Compound	Space group	Method	Bulk modulus of elasticity [GPa]
BiGaAu6	P4/mmm, no. 123	ML-r2SCAN	112
FeRuP4	P2/m	ML-r2SCAN	193